Estimates, from a fitted model

# ML-estimated bandgap [eV]; ML-estimated Debye temperature θ_D [K]; ML-estimated melting point [K]; ML-estimated tensile modulus [GPa]
Rb₃SmAs₂S₇.₂O₀.₈, 2.33, 180, 920, 24
LiDyS2, 3.37, 310, 1800, 78
Cs₂AgBiBr₃.₁₃I₂.₈₇, 2.06, 130, 810, 22
Ag8Sn0.05Ge0.95S6, 1.21, 170, 1100, 36
Hg₃Sb₂(SeI₄)₂, 2.12, 110, 600, 20
Tb₂CdO₄, 3.63, 340, 2100, 130
Sb4GeS4, 1.14, 210, 810, 43
AlP₀.₉₄Pd₀.₀₆, 1.99, 490, 1900, 110
Mg2Ge0.1Si0.9, 0.80, 570, 1300, 110
Hg₄ZnGa₁.₉₄In₀.₀₆Te₈, 0.81, 160, 950, 43
AgCuAl₂Se₄, 2.59, 240, 1300, 61
Sr₃V₂(SeO₄)₄, 2.74, 330, 1200, 66
K₀.₇₅Li₂.₂₅N, 1.72, 410, 900, 45
CeMg₃P₃, 0.89, 390, 1700, 100
Mn₂Hg₃Cl₁₀, 3.92, 140, 610, 21
Bi₃Te(IO₂)₃, 2.04, 160, 970, 44
KGdGeS₄, 3.29, 230, 1300, 37
NaHg₀.₂Cd₀.₈As, 0.33, 220, 1000, 53
Na₀.₈K₀.₂LaGeSe₄, 2.37, 190, 1200, 36
ZrOTe, 1.23, 250, 1800, 74
RbAuCl₃, 1.70, 130, 670, 19
CuAlSeN [R3m, #160], 1.48, 330, 1400, 110
Na₀.₉₅Tl₀.₀₅CrS₂, 1.54, 370, 1500, 90
KTi₂YbO₆, 3.19, 530, 2000, 220